Please note that all values here are machine-learned estimates of the indicated method's results, not actual calculations or measurements. Some random noise has been added.

With ML-predicted r2SCAN, the interfacial segregation energy for interstitial nickel sitting between the Sc₃Si₅ film and the Si(100) surface (remark: an idealized interface) is -2.6 eV.
In this work, the best-site segregation energy for one nitrogen atom in place of a host Si atom at the plane of contact between YSe (relaxed from COD 1538958) and SiGe(100) (remark: an idealized interface) at the ML-predicted r2SCAN level is about -0.6 eV.
The ML-predicted r2SCAN value of the interfacial dopant segregation energy for an extra palladium atom between lattice sites at the interface that Ge(111) forms with Y₃Si₅ (remark: an idealized interface) is -3.3 eV.
The table lists the ML-predicted r2SCAN interface segregation energy for one zirconium atom in an interstitial position placed at the ZrGe (FeB type)-on-Si(100) interface (remark: an idealized interface) as -3.7 eV.
In ML-predicted r2SCAN, the solute segregation energy (energy with the dopant at its preferred interface site less that with it in the semiconductor) associated with gallium on a host lattice site at the a-Y₂O₃/Si(100) interface (remark: an idealized interface; a learned potential made the glass) is -0.25 eV.
The short answer is that the ML-predicted r2SCAN interface segregation energy (lowest-energy interface site minus semiconductor bulk site) for beryllium substituting for Si at the boundary between Si(111) and a film of Hf₅Si₃ (remark: an idealized interface) is -1.3 eV.
